Surrogate-model predictions

With surrogate HSE06, we obtain for Fe_{i}–O_{i} in alpha-quartz O2Si a binding energy of the complex for (Fe_{i}-O_{i})[+] formed from Fe_{i}[+] + O_{i}[0] (energy released on pairing) of 1.79 eV.
Calculations on Ga_{Si}–I_{Si} in diamond cubic Si with ML-estimated HSE06 yield a binding energy of the complex for (Ga_{Si}-I_{Si})[0] formed from Ga_{Si}[-] + I_{Si}[+] (energy released on pairing) of 1.14 eV.
Calculations on Ca on Hf's site next to interstitial N in monoclinic HfO2 in P21/c with ML-predicted HSE06 yield a binding energy of the complex for EF = Ev + Eg/2 (energy released on pairing) of 0.59 eV.
Calculations on F on O's site next to interstitial Be in monoclinic ZrO2 in P21/c with ML-predicted HSE06 yield a binding energy of the complex for EF = Ev + Eg/2 (energy released on pairing) of -0.36 eV.
With surrogate HSE06, we obtain for O on N's site next to Si on N's site in wurtzite AlN in P63mc a binding energy of the complex for n-type limit, EF = Ec (energy released on pairing) of 0.27 eV.
Calculations on Fe on Al's site next to La on Al's site in alpha-Al2O3 in R-3c with surrogate HSE06 yield a binding energy of the complex for (Fe_{Al}-La_{Al})[+] formed from Fe_{Al}[+] + La_{Al}[0] (energy released on pairing) of 0.58 eV.
With ML-predicted HSE06, we obtain for Si_{Sn}–K_{i} in tetragonal rutile O2Sn a binding energy of the complex for (Si_{Sn}-K_{i})[+] formed from Si_{Sn}[0] + K_{i}[+] (energy released on pairing) of 0.38 eV.
With estimated HSE06, we obtain for N_{C}–Sb_{Si} in 4H-CSi a binding energy of the complex for (N_{C}-Sb_{Si})[0] formed from N_{C}[+] + Sb_{Si}[+] + 2 e⁻ (energy released on pairing) of 1.23 eV.
Calculations on B_{Ge}–Cr_{Si} in zinc-blende Si0.5Ge0.5 in F-43m (ordered alloy structure) with surrogate HSE06 yield a binding energy of the complex for n-type limit, EF = Ec (energy released on pairing) of -0.07 eV.